Surrogate-model predictions for materials that may not exist.

We ran ML-r2SCAN meta-GGA on a neutral Pd vacancy in La2PdSiO6 in Pnma (Pd-rich) and found that its formation energy E_f is 2.1 eV. We ran ML-r2SCAN meta-GGA on a V_Al (q = 0) center in Cu2AlBS4 in I-4 (Al-rich limit) and found that its formation energy E_f is 4.3 eV. We ran ML-r2SCAN meta-GGA on a V_Se (q = 0) center in Y4AsSe3 in Cmmm (Se-rich limit) and found that its formation energy E_f is 4.5 eV. We ran ML-r2SCAN meta-GGA on a V_O (q = 0) center in Bi2FeO6 in P312 (O-rich limit) and found that its formation energy E_f is 0.9 eV. We ran ML-r2SCAN+rVV10 on a V_Se (q = 0) center in NaBaSr2InSbAsSe2 in P2_1/c (Se-rich limit) and found that its formation energy E_f is 5.0 eV. When a V_O (q = 0) center in Y2ScAlO6 in P2_1/c (O-rich limit) is calculated with ML-r2SCAN meta-GGA, the formation energy E_f is 7.1 eV. We ran ML-r2SCAN meta-GGA on a V_Zn (q = 0) center in ordered Hg0.25Zn0.75 in Pm-3m (Zn-rich limit) and found that its formation energy E_f is -0.2 eV. We ran ML-r2SCAN meta-GGA on a V_C (q = 0) center in Hf3Tl3C5 in P6_3/mmc (C-rich limit) and found that its formation energy E_f is 1.2 eV. We ran ML-r2SCAN meta-GGA on a V_O (q = 0) center in ZnPuO4 in Pnc2 (O-rich limit) and found that its formation energy E_f is 2.0 eV. When a V_S (q = 0) center in BaLa2HgS5 in P4_2/m (S-rich limit) is calculated with ML-r2SCAN meta-GGA, the formation energy E_f is 1.6 eV. We ran ML-r2SCAN+U on a neutral Se vacancy in VTaSe5 in C2/c (Se-rich) and found that its formation energy E_f is 1.0 eV. When a V_Ga (q = 0) center in HfCo6Ga6 in Immm (Ga-rich limit) is calculated with ML-r2SCAN meta-GGA, the formation energy E_f is 1.9 eV.